Within ML-r²SCAN+rVV10 shifted to the HSE06 gap, triclinic C18H10F2N2O2 (P-1) is found to have a birefringence at a wavelength of 589 nm of 0.94. triclinic GeTeS (P1) was studied in ML-r²SCAN+rVV10 shifted to the HSE06 gap, where its birefringence at a wavelength of 589 nm equals 0.84. Within ML-r²SCAN shifted to the HSE06 gap, monoclinic NdInGe2O7 (C2/c) is found to have a birefringence at a wavelength of 589 nm of 0.038. Within ML-r²SCAN+rVV10 shifted to the HSE06 gap, Sr6SnTe2Se2S3 (P-1) is found to have a birefringence at a wavelength of 589 nm of 0.169. Within ML-r²SCAN+rVV10 shifted to the HSE06 gap, orthorhombic Ge4H5N3O5 (Cmc21) is found to have a birefringence at a wavelength of 589 nm of 0.039. rhombohedral K2Na3Bi5Se10 (R-3m) was studied in ML-r²SCAN shifted to the HSE06 gap, where its birefringence at a wavelength of 589 nm equals 0.56. triclinic Mg3Ga2Cu2PtCl14 (P-1) was studied in ML-r²SCAN+rVV10 shifted to the HSE06 gap, where its birefringence at a wavelength of 589 nm equals 0.218. SrPuO4 (I-4) was studied in ML-r²SCAN shifted to the HSE06 gap, where its birefringence at a wavelength of 589 nm equals 0.32.